RaPdTeO6 (P312, trigonal), point defect V_{Pd} | ML-r²SCAN with HSE06 band edges (remark: further charges may be stable) | (0/-) level relative to the valence band maximum: 1.77 eV